## LaInO3–Sr0.5Pb0.5Zr0.5Ge0.5O3 heterointerface (substrate: SrSnO3(001))
an ML model of a dielectric-dependent hybrid + spin-orbit coupling results
remark: this method failed a lab check
valence band offset ΔEv (positive if lower in Sr0.5Pb0.5Zr0.5Ge0.5O3): -0.45 eV

## hexagonal Zn2Zr (P63/mmc, no. 194)
ML-r2SCAN results
predicted band gap: 0.00 eV

## trigonal Li2Ge3Te2O13 (P-3, no. 147)
ML-r2SCAN+rVV10 results
shear modulus: 55 GPa

## V5Si3/GaN (000-1) interface
ML-r2SCAN with HSE06 band edges results
remark: this method failed a lab check
Ec − EF at the interface: 0.61 eV

## Al0.5Ga0.5N–In0.375Al0.1875Ga0.4375N heterointerface (substrate: ZnO(10−10))
ML-HSE06 + spin-orbit coupling results
remark: this method failed a lab check
valence band offset ΔEv (positive if lower in In0.375Al0.1875Ga0.4375N): -0.38 eV

## Si0.5Ge0.5–Si0.75Ge0.25 heterointerface (substrate: Si(001))
ML-HSE06 + spin-orbit coupling results
remark: this method failed a lab check
conduction band offset ΔEc (positive if lower in Si0.5Ge0.5): -0.10 eV

## triclinic Y7Li3Ge2S8 (P1, no. 1), Y-site Mg
ML-HSE06 results
remark: further charges may be stable
(0/-1) thermodynamic transition level above the valence band edge: 0.11 eV

## Ba6Ir(CN2)2N3 (P21212)
ML-r2SCAN results
E_form: -0.80 eV atom⁻¹

## Bi (0001) deposited on Y2O3 (110)
ML-r2SCAN+rVV10 results
remark: this method failed a lab check
work of separation: 0.46 J m-2

## interface between Nb3Pt and a-HfSiO4, with 4.5 O/nm² at the interface
ML-r2SCAN results
remark: a learned potential made the glass; this method failed a lab check
effective work function: 4.44 eV

## ML MoTe2 in contact with Au (110)
ML-r2SCAN+rVV10 with HSE06 band edges results
remark: this method failed a lab check
Ec − EF at the interface: 0.54 eV

## orthorhombic InDy3Se6 (Pnnm, no. 58)
ML-r2SCAN results
εs: 22.7